Machine-learning estimates, not calculations

ML-estimated r2SCAN predicts that Ag$_{i}$ migration in α-quartz silica (2+ charge state) has a migration barrier of 0.2 eV. ML-estimated r2SCAN gives Mo$_{i}$ migration in bixbyite indium oxide (6+ charge state) a migration barrier of 1.9 eV. ML-r2SCAN gives migration of the W$_{Al}$–V$_{Al}$ pair in θ-alumina (2- charge state) a migration barrier of 3.04 eV. ML-HSE06 predicts that P$_{i}$ migration in zinc blende cadmium telluride (5+ charge state) has a migration barrier of 1.7 eV. ML-predicted r2SCAN gives N migration by the interstitial mechanism in ZnTe [F-43m] (zinc-blende, charge +1) a migration barrier of 0.78 eV. ML-r2SCAN gives migration of the S$_{C}$–V$_{C}$ pair in 4H-silicon carbide (1+ charge state) a migration barrier of 4 eV. estimated HSE06 predicts that Mn$_{i}$ migration in rutile germanium dioxide (3+ charge state) has a migration barrier of 1.06 eV. surrogate HSE06 gives Mn$_{i}$ migration in zinc blende gallium phosphide (1+ charge state) a migration barrier of 0.55 eV. ML-estimated r2SCAN gives migration of the S$_{N}$–V$_{N}$ pair in orthorhombic disilicon dinitride oxide (neutral charge state) a migration barrier of 4.61 eV.